Crystal & Space group & Functional & Result \\
\hline
Ti$_{10}$Ga$_{3}$Sb$_{3}$ & P$\bar{6}$2m, no. 189 & ML-r2SCAN meta-GGA & Drude plasma frequency 2.1 eV \\
Ni8AlGe2 & Immm & ML-r2SCAN meta-GGA & Drude plasma frequency 3.6 eV \\
Pu$_{2}$TaSiSb$_{2}$Te$_{12}$ & P4/mmm, no. 123 & ML-r2SCAN+rVV10 & Drude plasma frequency 1.6 eV \\
Hg5AuPo4 & C2/m & ML-r2SCAN+rVV10 & Drude plasma frequency 3.0 eV \\
LaSiSnP$_{4}$Au & R$\bar{3}$, no. 148 & ML-r2SCAN meta-GGA & Drude plasma frequency 1.2 eV \\
UScNi$_{6}$ & P$\bar{6}$m2, no. 187 & ML-r2SCAN meta-GGA & Drude plasma frequency 2.4 eV \\
IrNi$_{2}$Te$_{6}$ & C2/m, no. 12 & ML-r2SCAN meta-GGA & Drude plasma frequency 3.2 eV \\
Dy$_{6}$Cu$_{2}$Ge$_{7}$ & C2/m, no. 12 & ML-r2SCAN meta-GGA & Drude plasma frequency 2.7 eV \\
GdNi$_{7}$O$_{12}$ & Im$\bar{3}$, no. 204 & ML-r2SCAN+U & Drude plasma frequency 2.7 eV \\
ScSi3C3 & C2/m & ML-r2SCAN meta-GGA & unscreened plasma frequency ω$_{p}$ from the r²SCAN functional 3.0 eV \\
Ti2Ga2Al & P4/m & ML-r2SCAN meta-GGA & Drude plasma frequency 3.3 eV \\
BaLa$_{3}$In$_{4}$ & Pmma, no. 51 & ML-r2SCAN meta-GGA & Drude plasma frequency 2.5 eV \\
NiAgPb2 & P321 & ML-r2SCAN, from the Fermi surface & average Drude plasma frequency 4.0 eV \\
Sc$_{4}$ZrSb$_{5}$ & I4/mmm, no. 139 & ML-r2SCAN+rVV10 & Drude plasma frequency 3.0 eV \\
BaLi$_{5}$GaNi$_{6}$P$_{2}$N$_{2}$ & P1, no. 1 & ML-r2SCAN meta-GGA & Drude plasma frequency 2.4 eV \\
ScPd$_{4}$Ag$_{3}$ & I4/mmm, no. 139 & ML-r2SCAN meta-GGA & Drude plasma frequency 4.3 eV \\
Ga$_{2}$AlCu & P4/mmm, no. 123 & ML-r2SCAN meta-GGA & Drude plasma frequency 9.7 eV \\
RhAl$_{5}$ & Pmma, no. 51 & ML-r2SCAN meta-GGA & Drude plasma frequency 4.5 eV \\
Ca2NiAu3 & R-3m & ML-r2SCAN meta-GGA & Drude plasma frequency 4.3 eV \\
CaMn3CrCo3Ni & Pnma & ML-r2SCAN meta-GGA & Drude plasma frequency 2.3 eV \\
Pt3PbSn5 & P4/nmm & ML-r2SCAN meta-GGA & Drude plasma frequency 4.9 eV \\
CaNiGa$_{3}$ & Pm$\bar{3}$m, no. 221 & ML-r2SCAN meta-GGA & Drude plasma frequency 3.6 eV \\
Mn$_{2}$MoAl & P4/mmm, no. 123 & ML-r2SCAN meta-GGA & Drude plasma frequency 3.8 eV \\
La$_{3}$MnAl$_{3}$As$_{2}$ & P$\bar{6}$2m, no. 189 & ML-r2SCAN meta-GGA & Drude plasma frequency 1.7 eV \\